A fitted model's guesses for possibly hypothetical materials (not simulated directly):

Compound & Space group & Case & Theory & Remark & Result \\
\hline
Rb2Sb4Se7 & C2/c & - & ML-r²SCAN+rVV10 & - & average lattice thermal conductivity κL at 300 K without isotope scattering (Boltzmann transport equation, r2SCAN) 0.47 W/m·K \\
glassy Al0.42Si0.31B0.21P0.06Ox & - & - & ML-r²SCAN with HSE06's shift & a learned potential made the glass; this method failed a lab check & estimated Tauc bandgap Eg 6.78 eV \\
Ag2RuO4 & C2/m & - & ML-DFT (r2SCAN) & - & estimated bandgap 0.00 eV \\
rock-salt gadolinium antimonide (100)/tetragonal Ga2AsP(001) [zincblende (100)] interface & - & - & ML-r²SCAN+rVV10 & this method failed a lab check & work of interfacial separation 0.96 J/m^2 \\
amorphous Si55Ga45 oxide & - & - & an ML model of a learned potential & - & density 2.90 g/cm³ \\
monazite-type BiAsO4 & - & phosphorus-for-arsenic substitution, at the chemical potential limit most favorable to the defect & ML-r²SCAN with HSE06 band edges & further charges may be stable & E_form (EF at midgap) 0.00 eV \\
Pt9B10C10 & R-3m & (0001)-oriented surface & ML-r²SCAN+D4 & - & electron work function 5.40 eV \\
RhAu2Zn3 & P4/mmm & - & ML-DFT (r2SCAN) & - & estimated bandgap 0.00 eV \\
glassy Ta0.41Hf0.36Ge0.23Ox & - & - & ML-r²SCAN with HSE06's shift & a learned potential made the glass; this method failed a lab check & estimated Tauc bandgap Eg 4.96 eV \\
C & P63/mmc & dilute solid solution of molybdenum & ML-r²SCAN+rVV10 & - & enthalpy of solution from the pure element 4.74 eV \\
KTi3Se6 & P3m1 & - & ML-DFT-PBEsol & - & modulus of elasticity in shear 16.4 GPa \\
amorphous Sn58Ga31In11 oxide & - & - & ML-r²SCAN+rVV10 & a learned potential made the glass & energy of formation ΔEf -1.81 eV atom⁻¹ \\